These calculated values have been blurred a little, so none is exact.

The metastable E(+1/0) - E$_{VBM}$ obtained with approximate r2SCAN for the H$_{i}$–As$_{Ga}$ complex in cubic AsGa is about 0.92 eV.
Using approximate HSE06 + SOC, we find that the conduction band offset of Zn$_{0.0625}$Cd$_{0.9375}$Te with respect to Hg$_{0.5}$Cd$_{0.5}$Te for the Hg$_x$Cd$_{1-x}$Te (x = 0.5)/Zn$_x$Cd$_{1-x}$Te (x = 0.0625) interface (substrate: CdTe(001)) is 0.63 eV.
The metastable E$_{CBM}$ - E(+2/+1) for the Va$_{Te}$–Va$_{Te}$ complex in zinc-blende CdTe, according to approximate HSE06, is about 0.09 eV.
[approximate HSE06] The E(+1/0) - E$_{VBM}$ for vanadium replacing silicon neighboring germanium replacing silicon in 4H-CSi (P6$_3$mc, No. 186) is about 1.2 eV.
Here the E(solute at interface) − E(solute in bulk In$_{0.5}$Ga$_{0.5}$P) for Si substituting for Al, Ga or In at the In$_{0.5}$Al$_{0.5}$P/In$_{0.5}$Ga$_{0.5}$P(001) interface (incorporated dose: 1.55x10^14 at/cm2) is given by approximate r2SCAN as 0.03 eV.
Our approximate r2SCAN estimate of the unrelaxed work of separation for the interface between crystalline HfN and Al$_2$O$_3$ (remark: a learned potential made the glass) is 1.00 J m⁻².
